compound & method & conduction offset (film less substrate) [eV] \\
\hline
AlN(10$\bar{1}$0)/Y$_{2}$SiO$_{5}$(20$\bar{1}$) & ML-r2SCAN+rVV10 with HSE06 band edges & 0.42 \\